compound & symmetry & functional & remark & result \\
\hline
Sr2PtBiN & P4/mmm & ML-r²SCAN+rVV10 & - & interband ε2 (1 eV) 4.04 \\
Mg$_2$TaB$_6$ & P6/mmm & ML-r²SCAN & - & interband ε2 (2 eV) 9.9 \\
Na6Y6Bi5Se & P-62m & ML-r²SCAN+rVV10 & - & predicted band gap with spin-orbit coupling 0.00 eV \\
V2O5 & C2 & ML-r²SCAN shifted to the HSE06 gap & - & onset of direct absorption at 1 per μm 3.55 eV \\
SmPdAl & Pnma & ML-r²SCAN & - & elastic constant (C13) 78 GPa \\
HfC on Si(110) & - & ML-r²SCAN with HSE06 band edges & this method failed a lab check & hole barrier 0.67 eV \\
YMg5Sc4Zn8Ru4 & P21/m & ML-r²SCAN & - & sunlight absorbed by an opaque piece 38.0 % \\
Sn2AuF6 & C2/m & ML-r²SCAN+rVV10 & - & density 6.28 g/cm³ \\